Estimated by a model fitted to DFT

θ-Al2O3 (space group C2/m), In on Al's site next to interstitial vanadium (V, which isn't a vacancy) by estimated hybrid DFT (HSE06) (remark: shallow levels aren't counted) -> ε(+/2+) − E_v 3.38 eV